Estimated by a model fitted to DFT

B2O3(01−11) (trigonal boria type)/CoAl(110) interface by surrogate r2SCAN+rVV10 (remark: this method failed a lab check: a work of adhesion's change between two substrates) => work of separation (WoS) 0.4 J m-2
I41md NbAs(103) on Pm-3m MgPd(111) by surrogate r2SCAN+rVV10 => work of interfacial separation 2.2 J m-2